Machine-learning estimates, not calculations

| crystal | method | remark | ideal work of separation (W_sep) [J m-2] |
|---|---|---|---|
| rock-salt InTe(110) on cubic Cs₂GeF₆(110) | ML-r2SCAN+rVV10 | this method failed a lab check: work of separation | 0.3 |
| cubic PbTe(111) on tetragonal SnO₂(100) | ML-r2SCAN+rVV10 | - | 0.51 |